Estimated by a model fitted to DFT

compound & theory & remark & work of separation [J/m²] \\
\hline
TbMg(110) deposited on TiAl$_{3}$(112) & ML-r2SCAN+rVV10 & - & 2.08 \\
Ag(110) deposited on CaMg$_{2}$Sb$_{2}$(10$\bar{1}$1) & ML-r2SCAN+rVV10 & this method failed a lab check: work of separation & 1.07 \\